Surrogate-model predictions

cubic LaN(100) on a pyrochlore Ca₂Ta₂O₇(100) substrate; ML-estimated r²SCAN+rVV10; work of separation 1.53 J/m²
Pmmn Ag3Sn(100) on Fd-3m Fe3O4(111); ML-estimated r²SCAN+rVV10; work of separation 1.96 J/m²
P4/mmm FePt(101) on P-31m SrSb2O6(11-20); ML-estimated r²SCAN+rVV10 (remark: this method failed a lab check: work of separation); work of separation 1.98 J/m²
orthorhombic SrNbO₃(010) on a tetragonal Cu₂ZnSnSe₄(100) substrate; ML-estimated r²SCAN+rVV10 (remark: this method failed a lab check: work of separation); work of separation 1.42 J/m²
hexagonal Ti₂GaC(0001) on a hexagonal MgB₂(101̄0) substrate; ML-estimated r²SCAN+rVV10; work of separation 5.69 J/m²
R-3c Zr3O(0001) on Pnma Cr3C2(001); ML-estimated r²SCAN+rVV10; work of separation 4.9 J/m²
WC-type ZrTe(101̄1) on a perovskite GdGaO₃(100) substrate; ML-estimated r²SCAN+rVV10 (remark: this method failed a lab check: work of separation); work of separation 1.92 J/m²
orthorhombic AlTaO₄(010) on a cubic YNiBi(110) substrate; ML-estimated r²SCAN+rVV10; work of separation 1.06 J/m²
C2/m Ti8Se3(001) on F-43m GaAs(110); ML-estimated r²SCAN+rVV10 (remark: this method failed a lab check: work of separation); work of separation 1.86 J/m²
cubic PtAl(110) on a tetragonal Mo₅Si₃(110) substrate; ML-estimated r²SCAN+rVV10; work of separation 4.03 J/m²
monoclinic ZnAs₂(100) on a Ruddlesden-Popper Ca₃Ti₂O₇(100) substrate; ML-estimated r²SCAN+rVV10; work of separation 0.69 J/m²
cubic Li₂Se(110) on a γ-Sr₂GeSe₄(010) substrate; ML-estimated r²SCAN+rVV10; work of separation 0.7 J/m²
tetragonal Hf₂Ge(211) on an orthorhombic CoGe₂(201) substrate; ML-estimated r²SCAN+rVV10; work of separation 3.02 J/m²
cubic PbS(100) on a fluorite CaF₂(110) substrate; ML-estimated r²SCAN+rVV10; work of separation 0.44 J/m²
monoclinic Ni₃Sn₄(001) on an orthorhombic Zn₂SnO₄(101) [spinel (111)] substrate; ML-estimated r²SCAN+rVV10 (remark: this method failed a lab check: work of separation); work of separation 1.26 J/m²
I4/mmm VNi3(112) on I4/mcm Ta2Ni(110); ML-estimated r²SCAN+rVV10; work of separation 5.73 J/m²
rhombohedral LiPb(112̄0) on a hexagonal Be(0001) substrate; ML-estimated r²SCAN+rVV10; work of separation 1.39 J/m²
P21/c As2Se3(010) on F-43m ScNiSb(110); ML-estimated r²SCAN+rVV10; work of separation 1.21 J/m²
orthorhombic CaSO₄(100) on a monoclinic Ga₂Se₃(010) substrate; ML-estimated r²SCAN+rVV10; work of separation 0.32 J/m²
delafossite PtCoO₂(011̄2) on a fcc Cu(111) substrate; ML-estimated r²SCAN+rVV10; work of separation 2.26 J/m²
AlB2-type ThNi₂(101̄0) on a cubic ZrRh₃(111) substrate; ML-estimated r²SCAN+rVV10; work of separation 4.01 J/m²
hexagonal BaAg₅(0001) on an α2-Ti₃Al(0001) substrate; ML-estimated r²SCAN+rVV10; work of separation 2.87 J/m²
AlB2-type YbSi₂(112̄0) on an InSe(0001) [P6₃/mmc] substrate; ML-estimated r²SCAN+rVV10 (remark: this method failed a lab check: work of separation); work of separation 0.6 J/m²
C15 NdMg₂(111) on a cubic Na₂S(111) substrate; ML-estimated r²SCAN+rVV10 (remark: this method failed a lab check: work of separation); work of separation 0.56 J/m²
Pm-3m RuAl(110) on Pm-3n V3Si(110); ML-estimated r²SCAN+rVV10; work of separation 4.63 J/m²
Pm-3m MgAg(110) on Pa-3 CuS2(110); ML-estimated r²SCAN+rVV10; work of separation 1.91 J/m²
cubic AlP(110) on a tetragonal ThOS(001) substrate; ML-estimated r²SCAN+rVV10; work of separation 0.52 J/m²
trigonal CaZn₂As₂(101̄1) on a cubic Na₂Se(111) substrate; ML-estimated r²SCAN+rVV10; work of separation 0.45 J/m²
SiO₂(101) [P4₁2₁2] on a rhombohedral MnTiO₃(0001) substrate; ML-estimated r²SCAN+rVV10; work of separation 1.91 J/m²
C49 ZrSi₂(001) on a cubic ThN(111) substrate; ML-estimated r²SCAN+rVV10; work of separation 2.69 J/m²
Pm-3m TiIr3(111) on P63/mmc Ti2GaN(0001); ML-estimated r²SCAN+rVV10; work of separation 6 J/m²
L21 Co₂FeAl(111) on a D03 LaMg₃(111) substrate; ML-estimated r²SCAN+rVV10; work of separation 3.24 J/m²